Machine-learning estimates, not calculations

[ML-r2SCAN+rVV10] rhombohedral PtCoO₂(0001) on a tetragonal CuAl₂(101) substrate: work of separation = 5.62 J/m²
[ML-r2SCAN+rVV10] orthorhombic Ti₆Ge₅(011) on a hexagonal Hf₅Al₃N(10-11) substrate: work of separation = 3.82 J/m²
[ML-r2SCAN+rVV10] Au(111) on top of PbO(001) (litharge type) (remark: this method failed a lab check: a work of adhesion's change between two substrates): work of separation = 0.74 J/m²
[ML-r2SCAN+rVV10] Fm-3m Ni(110) on I4/mmm Ba2ZnN2(001) (remark: this method failed a lab check: work of separation): work of separation = 1.04 J/m²